Properties predicted by machine learning for real and hypothetical materials (not calculations):

1. Ca3Al3NbGe2O14 (P321): ML-DFT (r2SCAN) bulk over shear modulus 2.38
2. Sc4Ni3Te3Pd37 (Pmn21): ML-DFT (r2SCAN) bulk over shear modulus 3.30
3. Ag2SO3 (P2_1/c): ML-DFT (r2SCAN) bulk over shear modulus 4.17
4. titanium tantalum nitride TiTa4N5 (I4/m): ML-DFT (r2SCAN) bulk over shear modulus 2.10